According to ML-r2SCAN+rVV10 with HSE06 band edges, Ni(111) in contact with BaWO4(101) has a barrier height Φ_Bn of 2.50 eV.
According to ML-r2SCAN+rVV10 with HSE06 band edges, Ir(001) in contact with BAs(110) has a barrier height Φ_Bn of 1.56 eV.
At the ML-r2SCAN+rVV10 with HSE06 band edges level, Al(111) in contact with PbWO4(001) shows a barrier height Φ_Bn of 0.95 eV.
At the ML-r2SCAN+rVV10 with HSE06 band edges level, Ru(0001) in contact with LaInO3(001) shows a barrier height Φ_Bn of 1.49 eV.
At the ML-r2SCAN+rVV10 with HSE06 band edges level, Cu3Au(111) in contact with α-cristobalite-type SiO2(111) shows a barrier height Φ_Bn of 4.91 eV.
At the ML-r2SCAN+rVV10 with HSE06 band edges level, Pd(001) on ThO2(110) (fluorite structure) shows a barrier height Φ_Bn of 3.66 eV.
At the ML-r2SCAN+rVV10 with HSE06 band edges level, Pt3Sn(111) in contact with YTaO4(−111) shows a barrier height Φ_Bn of 2.32 eV.
According to ML-r2SCAN+rVV10 with HSE06 band edges, CuAu(101) on Ga2O3(010) (β-gallia structure) has a barrier height Φ_Bn of 1.52 eV.
According to ML-r2SCAN+rVV10 with HSE06 band edges, Sn(100) in contact with SrO(001) has a barrier height Φ_Bn of 2.02 eV.
According to ML-r2SCAN+rVV10 with HSE06 band edges, TiN(001) on LiCl(110) (rock salt structure) has a barrier height Φ_Bn of 2.65 eV.
At the ML-r2SCAN+rVV10 with HSE06 band edges level, Pt3Sn(111) on LaScO3(010) (orthorhombic perovskite structure) shows a barrier height Φ_Bn of 3.68 eV.
At the ML-r2SCAN+rVV10 with HSE06 band edges level, Y(0001) in contact with La2O3(0001) shows a barrier height Φ_Bn of 0.83 eV.
According to ML-r2SCAN+rVV10 with HSE06 band edges, V(110) in contact with layered boron nitride-type BN(0001) has a barrier height Φ_Bn of 2.65 eV.
According to ML-r2SCAN+rVV10 with HSE06 band edges, CoAl(110) in contact with MgO(110) has a barrier height Φ_Bn of 2.89 eV.
According to ML-r2SCAN+rVV10 with HSE06 band edges, Sb(0001) in contact with Mg2SiO4(100) has a barrier height Φ_Bn of 4.32 eV.
At the ML-r2SCAN+rVV10 with HSE06 band edges level, K(110) in contact with ZnWO4(010) shows a barrier height Φ_Bn of 0.18 eV.